# ML estimates for known or invented materials

With ML-HSE06 hybrid DFT, we obtain for Zn3Au6As4S12 (space group R3) an electronic permittivity of 6.80.